CeMoB4 (RT): ML-estimated bulk modulus = 202 GPa